All values below are estimates from a machine-learned model of what the named method would give, not calculations or measurements. Some random noise has been added.

As for the Li_i defect at the interface that Si(100) forms with a-Hf₀.₅Zr₀.₅O₁.₄₅N₀.₃₆ (remark: an idealized interface; a learned potential made the glass), the interface segregation energy (lowest-energy interface site minus semiconductor bulk site) with ML-DFT (r2SCAN) comes out at -1.93 eV.
Evaluating the binding energy (separated minus paired, all defects neutral) for the Ba_Te substitutional defect adjacent to carbon substituting for Te in monolayer MoTe₂ with ML-hybrid DFT (HSE06) gives 0.7 eV.
The short answer is that the ML-r2SCAN+rVV10 relaxed film-substrate work of separation for the TiN(001)/MoB(112) stack with 1.0e15 nitrogen atoms per square centimetre between the layers (remark: this method has passed no lab check, and failed one on pairs that react) is 1.7 J/m^2.
In ML-r2SCAN+rVV10, the relaxed work of separation (cost per unit area of detaching the film, with the impurity on the more favourable face) associated with the RuAl(110)/β-gallia-type Al₂O₃(100) stack with 1.0e15 silicon atoms per square centimetre between the layers (remark: this method failed a lab check: a work of adhesion's change between two substrates) is 0.5 J/m^2.
For a Sn-for-Si substitution complexed with Mn at an interstitial site in zinc blende Si0.5Ge0.5 (an ordered alloy), ML-hybrid DFT (HSE06) gives the binding energy (positive if they attract) (between neutral defects) as 0.3 eV.
This section concerns one zirconium atom in an interstitial position attached to a monovacancy with three P substituted in its first shell in Si (remark: all defects neutral), whose interstitial-to-cluster binding energy in ML-hybrid DFT (HSE06) is about 2.8 eV.
ML-hybrid DFT (HSE06) | Al_i-Sr_Zr in monoclinic hafnium zirconate (Pc, #7, an ordered alloy) | E_bind for neutral defects (positive if bound) | 6.06 eV
Using ML-hybrid DFT (HSE06), we find that the binding energy (positive if they attract) (between neutral defects) for a nearest-neighbor C_Zn–H_Te pair in cubic ZnTe is about 2.1 eV.
If you need the association energy (neutral defects, positive = bound) for a Zn-for-Sc substitution neighboring a P-for-O substitution (ZnSc–PO) in cubic scandium(III) oxide, ML-hybrid DFT (HSE06) gives 1.58 eV.
As for sulfur on a host lattice site at the plane of contact between ScRu (relaxed from COD 1523180) and Si(111) (remark: an idealized interface), the segregation energy (best interface site versus semiconductor bulk, negative values favour pile-up) with ML-DFT (r2SCAN) comes out at -2.7 eV.
For a system consisting of selenium at a site normally held by Si at the interface of ZrGe on Si(111) (remark: an idealized interface), the ML-DFT (r2SCAN) best-site segregation energy is about -1.7 eV.
For the (Ga(Ge)–Ba(Ge)) defect complex in zinc-blende SiGe (compositionally ordered alloy), the pairing energy (positive = bound) for neutral pair from neutral constituents expected from ML-hybrid DFT (HSE06) is 0.45 eV.
If you need the best-site segregation energy (interface minus semiconductor interior) for a substitutional tin atom at the Si(111) face beneath a layer of Yb₃Ge₅ (AlB2 type with ordered vacancies) (remark: an idealized interface), ML-DFT (r2SCAN) gives -0.1 eV.
